Surrogate-model predictions

hexagonal GaN, F interstitial paired with interstitial Li / ML-predicted HSE06 (remark: shallow levels aren't counted) / (+2/0) level measured from the valence band maximum: 0.28 eV